Values estimated by a neural network for known or invented materials (not first-principles results).

SnSe₂ (tin(IV) selenide) (P6₃/mmc), neutral point defect V_Sn, Sn-rich
functional: ML-r²SCAN+rVV10
ΔE_f: 3.1 eV

GaPO₄ (gallium orthophosphate) (Cmcm), (112)-oriented surface
functional: ML-DFT-r2SCAN
ionization potential: 8.3 eV

RbAlTaO₃F₃ (Ima2)
functional: ML-DFT-HSE06
high-frequency dielectric constant: 2.6

Sc₄Ir₃Pd (P4/mmm)
functional: ML-DFT-r2SCAN
shear elastic modulus: 63 GPa